Estimated by a model fitted to DFT

monoclinic ZrO2, extra, interstitial Be atom beside Mg replacing a Zr atom by ML-predicted HSE06 (remark: shallow levels aren't counted) -> transition level below conduction band (0/-2) 0.36 eV
HfO2 (Pca21), first-neighbour pair formed by the Mn_i defect and one Sr atom in place of a host Hf atom by ML-estimated HSE06 (remark: shallow levels aren't counted) -> ε(-2/-3) measured down from the conduction band edge 1.17 eV
corundum (Al2O3), Na on Al's site next to Na on Al's site by ML-estimated HSE06 (remark: shallow levels aren't counted) -> energy of the +1/0 transition below the conduction band bottom 7.52 eV
wurtzite AlN (P63mc), Hf_Al-Se_N complex by ML-HSE06 (remark: shallow levels aren't counted) -> energy of the +2/+1 transition below the conduction band bottom 1.76 eV
c-Si, iron interstitial beside a Bi_Si substitution by ML-predicted HSE06 (remark: shallow levels aren't counted) -> distance of the +1/0 level below the conduction band 0.09 eV